Every entry in this file is a machine-learned estimate of what the listed functional would return, not a calculated or measured result. Some random noise has been added.

The predicted binding energy of the added interstitial for C at an interstitial site held at the ZnV complex in silicon (remark: all defects neutral), using surrogate HSE06, is 5.5 eV.
When Sn at a site normally held by Ga as a nearest neighbour of a vacant Ga site in GaP (F-43m) is treated with surrogate HSE06, the binding energy (cost of moving the two defects far apart, all species neutral) is about 2.4 eV.
Surrogate HSE06 | the Na interstitial and F at a site normally held by Sb on neighbouring sites in GaSb (remark: all defects neutral) | pairwise binding energy | 1.2 eV
Checked the surrogate HSE06 defect-pair binding energy (all species neutral, positive for attraction) for the Ca-on-La substitution next to a single N atom replacing O in La2O3 and got 0.63 eV.
The surrogate HSE06 value of the cumulative binding energy for a complex of one vacancy and three In and one C on adjoining lattice sites in Ge (remark: all defects neutral) is 2.70 eV.
What does surrogate HSE06 give for the pair binding energy (neutral charge states, negative if unbound) of the first-neighbour pair formed by Sc at a site normally held by Ge and substitutional Co on the Ge site in SiGe? 0.8 eV.
In the surrogate r2SCAN description of interstitial Mn at the interface of Si(001) with an overlayer of PdGe (MnP type) (remark: an idealized interface), the interfacial segregation energy is about -1.36 eV.
Modelling the first-neighbour pair formed by Mg occupying one Si site and Ta at a site normally held by Si in SiGe (remark: all defects neutral) with surrogate HSE06, one finds that the defect-defect binding energy is about 1.5 eV.
For TiN(001) bonded to B-type pentoxide-type Nb2O5(111) with C at a dose of 9.9e14 cm^-2 in between (remark: not checked against measurements), the separation energy per unit area (after relaxation, impurity kept on the side that minimizes the energy) at the surrogate r2SCAN level of theory is about 0.1 J/m².
Using surrogate r2SCAN, we find that the segregation energy per atom (most stable interface position minus a position inside the semiconductor) for the Ga_Si substitutional defect at the boundary between Si(001) and a film of La (fcc) (remark: an idealized interface) is -1.6 eV.
